crystal  functional  work of separation without relaxation [J m-2]
PdTe₂/WSSe monolayer (Se side down) contact  ML-r2SCAN+rVV10  0.29
Ni(100)/MoSSe monolayer (S side down) contact  ML-r2SCAN+rVV10  1.79
monolayer PtTe2 on In(101)  ML-r2SCAN+rVV10  0.57
monolayer GeS on Cu(100)  ML-r2SCAN+rVV10  1.27
monolayer GaTe on TiTe2  ML-r2SCAN+rVV10  0.24
monolayer SnS2 on MoSi2(110)  ML-r2SCAN+rVV10  2.64
Ru(101̄1)/WSSe monolayer (S side down) contact  ML-r2SCAN+rVV10  1.58
RuO₂(110)/h-BN monolayer contact  ML-r2SCAN+rVV10  0.42